Estimated by a model fitted to DFT

ML-predicted r2SCAN run on SnO in P4/nmm, Nb_i, q = +2, tetragonal finished: migration barrier = 1.09 eV
ML-estimated r2SCAN run on wurtzite AlN, Mn_i, q = +1 finished: kinetic barrier to long-range diffusion = 2.64 eV
surrogate r2SCAN run on HfSiO4 in I41/amd, interstitial Y atoms in charge state +3, zircon-type finished: migration barrier = 0.71 eV
ML-estimated r2SCAN run on SiO2 in P3221, interstitial Zr atoms carrying total charge 0, α-quartz finished: migration enthalpy = 0.79 eV
ML-predicted r2SCAN run on silicon, Si-site Se with an adjacent Si vacancy in charge state -1 finished: rate-limiting migration barrier = 1.68 eV
ML-r2SCAN run on diamond, 0 state of vacancy-mediated Nb_C (V_C partner) finished: migration barrier = 8.81 eV
estimated r2SCAN run on ZrO2, diffusing Al interstitials, q = +1, tetragonal finished: migration barrier = 1.75 eV
estimated HSE06 run on GeO2 in P3121, C_i, q = -2, α-quartz finished: migration barrier = 1.83 eV